Rough figures, taken from calculations and perturbed at random

Co (cobalt metal) in P6₃/mmc, hexagonal, migration of the He interstitial, hcp
functional: approximate r²SCAN
3D migration barrier: 0.15 eV

TaC (tantalum monocarbide) in Fm3̄m, cubic, diffusion of the Al_{Ta}-V_{Ta} complex, rock-salt
functional: approximate r²SCAN
remark: The lowest form has the vacancy as far from the guest as the definition allows, so they may repel, and be kept together only by the definition
3D migration barrier: 5.07 eV

Al₂O₃ (aluminium oxide) in C2/m, monoclinic, migration of the P interstitial, θ-phase, charge state +5
functional: approximate r²SCAN
remark: r2SCAN's barrier changed by +0.41 eV from the smaller supercell to the larger, so it may not be converged in the cell's size; In r2SCAN a form with the displaced host atom further from the guest, or the host further rearranged, lies up to 0.6 eV below the lowest compact form
migration barrier E_m in the [0 1 0] direction: 2.82 eV

Si (elemental silicon) in Fd3̄m, cubic, migration of the Co interstitial, diamond-cubic, charge state +1, unpaired electrons: 2
functional: approximate r²SCAN
3D migration barrier: 0.72 eV

SiO₂ (silicon dioxide) in P3₂21, trigonal, migration of the Fe interstitial, α-quartz, charge state +2, unpaired electrons: 4
functional: approximate r²SCAN
migration barrier E_m in the [0 0 1] direction: 0.25 eV

ZnSe (zinc(II) selenide) in F4̄3m, cubic, diffusion of the Cl_{Se}-V_{Se} complex, zinc-blende, charge state +3
functional: approximate HSE
remark: The guest and the vacancy have formal charges of one sign, so they may repel, and be kept together only by the definition
3D migration barrier: 1.49 eV

HfO₂ (hafnium dioxide) in Pca2₁, orthorhombic, migration of the Ni interstitial, polar orthorhombic, charge state 0
functional: approximate r²SCAN
migration barrier E_m in the [0 0 1] direction: 0.88 eV